interface of LaScO₃ with NaNb₀.₅Sb₀.₅O₃ on K₀.₅Ag₀.₅Nb₀.₇₅Sb₀.₂₅O₃(001) by an ML model of a dielectric-dependent hybrid with spin–orbit coupling (remark: this method failed a lab check) => hole barrier from the first layer into the second 0.35 eV
LuS(100) on a KBr(100) substrate by ML-r²SCAN+rVV10 with HSE06 band edges (remark: this method failed a lab check) => electron barrier 0.32 eV
interface of CaHfO₃ with NaNb₀.₂₅Sb₀.₇₅Se₃ on SrTiO₃(001) by an ML model of a dielectric-dependent hybrid with spin–orbit coupling (remark: this method failed a lab check) => electron barrier from the first layer into the second -2.90 eV
triclinic PbBi₆O₁₂ in P-1, triclinic by ML-r2SCAN => mean electron mass 2.00 m_e
tetragonal P₃Ni₁₈AsO₁₆ in I4/mmm, tetragonal by ML-r2SCAN => energy of formation -1.06 eV/atom
CsZn4(BO3)3 in P2/c by ML-LDA (remark: without LO-TO splitting) => top optical phonon 1393 cm-1
aluminum potassium magnesium oxide glass (K/(Al+K+Mg) = 0.11, Mg/(Al+K+Mg) = 0.1) by ML-r2SCAN (remark: a learned potential made the glass) => static dielectric constant 8.0
film of NiAl on CdS(0001) by ML-r2SCAN => interface energy 0.87 J/m²
orthorhombic Ag₂HgGeS₄ in Pmn2₁, orthorhombic by ML-r2SCAN => electronic permittivity 7.46
hexagonal Mg₆PtSn₂ in P-62m, hexagonal by ML-r2SCAN => shear modulus 24.3 GPa
monoclinic Ag₂PtSi₃ in Cm, monoclinic by ML-r2SCAN => shear modulus 35.6 GPa
(100) orthorhombic Sr₂CoRhO₅ surface in Cmc2₁, orthorhombic by ML-r2SCAN => ionization energy 3.57 eV
(310) monoclinic ScHf₆Nb₃N₁₂ surface in P2/m, monoclinic by ML-LDA => work function 3.12 eV
stack with a mixed oxide of polonium (75%) and zirconium (25%) between amorphous SiO₂ and amorphous HfO₂ by ML-r2SCAN (remark: a learned potential made the glass; this method failed a lab check; the HfO2 is largely crystalline) => threshold shift -0.782 V
rhombohedral Sc₂HfZrCN₃ in R3m, rhombohedral by ML-r2SCAN => estimated band gap 0.00 eV
ZnTe/ZnSe0.75Te0.25 on CdTe(001) by ML-HSE06 with spin–orbit coupling (remark: this method failed a lab check) => hole barrier from the first layer into the second 0.17 eV
trigonal GaAl₅Sb₆ in P31m, trigonal, point defect O_Sb by ML-HSE06 (remark: further charges may be stable) => transition level above valence band (0/-1) 0.59 eV
tungsten titanium tellurium oxide glass (Ti/(W+Ti+Te) = 0.29, Te/(W+Ti+Te) = 0.2) by ML-r2SCAN (remark: a learned potential made the glass) => static dielectric constant 16.9
(102) orthorhombic SrMgS₂ surface in Amm2, orthorhombic, from the bulk band edges by ML-HSE06 => ionization energy 5.30 eV
amorphous Fe61Al33Zr6 oxynitride with 25% N by ML-r²SCAN+rVV10 (remark: a learned potential made the glass) => density 4.56 g/cm³
HfBaZrON glass (23.8 at.% Hf, 13.2 at.% Ba, 5.5 at.% Zr, 28.7 at.% O and 28.7 at.% N) by ML-r²SCAN+rVV10 (remark: a learned potential made the glass) => formation energy -2.51 eV/atom
a-HfO₂ with a crystalline IrW metal gate, with 2 O/nm² at the interface by ML-r2SCAN (remark: a learned potential made the glass; this method failed a lab check) => effective work function 4.59 eV
(100) orthorhombic CdGaAsS surface in Pmn2₁, orthorhombic by ML-r2SCAN => surface energy 0.50 J/m2
monoclinic La₃Sc₅O₁₂ in Pm, monoclinic by ML-r²SCANh (remark: without LO-TO splitting) => top optical phonon 682 cm-1